Predictions of a model fitted to DFT for materials that may not exist (not simulated directly):

Task: estimate the ML-HSE06 result for Hf1 N5 Sr1 Y3 [P21/m, monoclinic].
Answer: estimated energy band gap 1.14 eV

Task: estimate the ML-HSE06 result for Cs2 Ge4 Ti1 [P-4m2, tetragonal].
Answer: estimated energy band gap 0.90 eV

Task: estimate the ML-HSE06 result for C1 S1 Sc2 [P63/mmc, hexagonal].
Answer: estimated energy band gap 0.32 eV

Task: estimate the ML-HSE06 result for C6H16Cl4N2Si [P21, monoclinic].
Answer: estimated energy band gap 6.09 eV

Q: What does ML-HSE06 give for Ce3 Cr1 Hf6 Rb4 S8 Se15 [P1, triclinic]?
A: The estimated energy band gap is 1.05 eV.

Q: What does ML-HSE06 give for O7 Rh2 Sr2 Th1 [P-1, triclinic]?
A: The estimated energy band gap is 2.18 eV.

Q: What does ML-HSE06 give for Ba8 Bi4 Ga1 S24 Sc3 [Pm-3m, cubic]?
A: The estimated energy band gap is 0.81 eV.

Q: What does ML-HSE06 give for GaVO4 [P-421m]?
A: The estimated energy band gap is 2.30 eV.

Task: estimate the ML-HSE06 result for Na4 O3 S2 [C2/c, monoclinic].
Answer: estimated energy band gap 3.80 eV

Task: estimate the ML-HSE06 result for Ba1 Ca1 Ge1 O9 Si3 [P-1, triclinic].
Answer: estimated energy band gap 5.32 eV

Q: What does ML-HSE06 give for O8 S2 Sn1 Sr1 [P-3, trigonal]?
A: The estimated energy band gap is 5.20 eV.

Q: What does ML-HSE06 give for Cu2 O5 Sn1 [P1, triclinic]?
A: The estimated energy band gap is 1.39 eV.